Estimates, from a fitted model

# ML-estimated refractive index; ML-estimated bulk modulus K [GPa]; ML-estimated melting temperature [K]
Sr3H18C2I6N8 is 1.8 16.0 641
NaZn0.2Sn1.8O4 is 1.9 130 1590
Gd4Ge2Te3O7 is 2.6 85 1722
Er0.94In0.06OF is 1.8 143 2179
Ca3Ge2H4Cl3O7 is 1.7 51 1003
KSmBAg3O5 is 2.0 76 1261
Zn0.8874Co0.0986Te0.755Sb0.259 is 3.3 46.6 1160
NaGaS2O8 (P321, #150) is 1.6 42.1 944
GdTmO3 is 2.0 151 2514
Li2Ca(CO3)2 is 1.6 60 1071
K2Os0.3Pt0.7F6 (P-3m1, #164) is 1.5 27.2 787
Rb2MgH12S2O14 is 1.5 23.8 610
Sb0.85As0.15F3 is 1.6 16.4 503
InNdNiO4 is 2.1 155 2001
Ba2TbTa0.9Sb0.1Ce0.018O6.04 is 2.1 152 2732
NdP2IO9 is 1.8 59 1156
BaHf(NbO4)2 is 2.2 105 1972
Ru2N2O (Cmc21, #36) is 3.7 209 1431
SrZrSi3O9 is 1.7 117 1899
Ba2Rb2S3O12 is 1.6 37.8 1138
Y3In2Ga3O12 is 1.9 165 2151
RbNbTe2O7 is 2.0 38.3 1196
CuGa0.9In0.1S2 is 2.7 87 1433
P-1 Mn2Te6SN6 is 3.3 25.9 710
NaMg2BO3F2 is 1.5 76 1409
BeAlGeO4(OH) is 1.7 137 1520
Rb2Ni2Te3O12 is 1.8 73 1425
Rb2Li2TeMo2O11 is 1.8 41.8 1039
CrBa0.7Pb0.3O4 is 2.1 55 1232
Li2CuF4 (R-3, #148) is 1.4 54 959
H0.94K0.06NiO2 is 2.4 98 1094
Ca3Se2I2 is 2.1 28.5 1465